Estimates for ideal, clean interfaces

| Compound | Method | Remark | Result |
|---|---|---|---|
| P-3m1 ZrTe2(0001) on Fm-3m LaMg3(111) | ML-estimated r2SCAN+rVV10 | - | work of separation per unit area 1.4 J/m² |
| film of orthorhombic Cr3C2(001) on tetragonal MgAs4(100) | ML-estimated r2SCAN+rVV10 | this method failed a lab check: work of separation | work of separation per unit area 2.5 J/m² |
| film of hexagonal Zr3Al3C5(0001) on rhombohedral RbYS2(0001) | ML-estimated r2SCAN+rVV10 | this method failed a lab check: work of separation | work of separation per unit area 0.4 J/m² |
| Pnnm CuSe2(010) on Fm-3m LiCl(100) | ML-estimated r2SCAN+rVV10 | this method failed a lab check: work of separation | work of separation per unit area 0.2 J/m² |
| Pmmn Cu3Al(001) on Pna21 MgSiN2(120) | ML-estimated r2SCAN+rVV10 | this method failed a lab check: work of separation | work of separation per unit area 2.4 J/m² |
| film of rhombohedral SmSI(0001) on orthorhombic Sc2Se3(001) | ML-estimated r2SCAN+rVV10 | - | work of separation per unit area 0.3 J/m² |
| Cmcm Nb2B3(010) on P63/mmc TiSe(10-10) | ML-estimated r2SCAN+rVV10 | - | work of separation per unit area 2.4 J/m² |
| film of orthorhombic PtSi(101) on cubic Ir(100) | ML-estimated r2SCAN+rVV10 | - | work of separation per unit area 4.3 J/m² |
| P6/mmm YSi2(10-11) on P63/mmc WB2(0001) | ML-estimated r2SCAN+rVV10 | - | work of separation per unit area 3.9 J/m² |
| RhSi(110)–Cu(111) interface | ML-estimated r2SCAN+rVV10 | this method has passed no lab check, and failed one on pairs that react | interface separation energy 3.1 J/m² |
| C-terminated Ti3AlC(001)–Ir(001) interface | ML-estimated r2SCAN+rVV10 | this method has passed no lab check, and failed one on pairs that react | interface separation energy 5.3 J/m² |
| film of cubic TiPtGe(110) on cubic Mg2Sn(110) | ML-estimated r2SCAN+rVV10 | - | work of separation per unit area 2 J/m² |